Neural-network predictions for possibly hypothetical materials (not first-principles results).

Crystal; Symmetry; Method; Cohesive energy with spin-orbit coupling [eV/atom]
Na3Tl3CaBr8; R-3m; ML-r2SCAN+rVV10; 2.95
Y3IrSi2; Pnma; ML-r2SCAN meta-GGA; 5.57
Zr3TaPt2Zn2In; Amm2; ML-r2SCAN meta-GGA; 5.11
Pt5GeSe; P4/mmm; ML-r2SCAN meta-GGA; 4.70
Ti2VSbN; Cmcm; ML-r2SCAN meta-GGA; 5.18
BaIrN; P4_2/mmc; ML-r2SCAN meta-GGA; 5.04
Cs6In4Sb3As3; Pbam; ML-r2SCAN+rVV10; 2.59
Ni3Pd3Ga; R-3; ML-r2SCAN meta-GGA; 4.31
CaZr3Rh4; P4/mmm; ML-r2SCAN meta-GGA; 5.76
Hf4VHg7Rh12; P4/mmm; ML-r2SCAN meta-GGA; 4.41
Rh4Ge3P; C2/m; ML-r2SCAN meta-GGA; 5.07
As6NiTe2; P-62m; ML-r2SCAN+rVV10; 3.05
AcPdH4; C2/c; ML-r2SCAN meta-GGA; 3.32
AlFeS4; C2/m; ML-r2SCAN+rVV10; 4.05
Ru6Au7Ge2Si3; P4/mmm; ML-r2SCAN meta-GGA; 4.81
Mg4RhCu6Si6; Im-3m; ML-r2SCAN meta-GGA; 3.90
Zr2AuAl2; C2/m; ML-r2SCAN meta-GGA; 4.99
Ir2HfIn; I4/mmm; ML-r2SCAN meta-GGA; 6.01
Gd2Mn6Al9Ru3; I4/mmm; ML-r2SCAN meta-GGA; 4.36
Ba4V3Cu4Sb2P6; P2/m; ML-r2SCAN meta-GGA; 4.18
NaLiScF5; C2/c; ML-r2SCAN meta-GGA; 5.02
Ho2NiSb4; P-4m2; ML-r2SCAN+rVV10; 4.30
Ca2Mg3Ga3NiAu3; I-4m2; ML-r2SCAN meta-GGA; 3.24
Ca2TaRu2; I4/mmm; ML-r2SCAN meta-GGA; 4.93
Ca2Pd2Al4B; I4/mmm; ML-r2SCAN meta-GGA; 4.22
YPdIr2Sb2; P-3m1; ML-r2SCAN meta-GGA; 4.93
Si6CrRu5; Immm; ML-r2SCAN meta-GGA; 5.67
NiCuAgRh; P4mm; ML-r2SCAN meta-GGA; 4.12
AlSbTa2; R3m; ML-r2SCAN+rVV10; 5.66
Ba2Bi2O5; Pnma; ML-r2SCAN meta-GGA; 4.41
Cs2PbHg2Se4; C2/m; ML-r2SCAN+rVV10; 2.52
YMgPt2B2; P-3m1; ML-r2SCAN meta-GGA; 5.51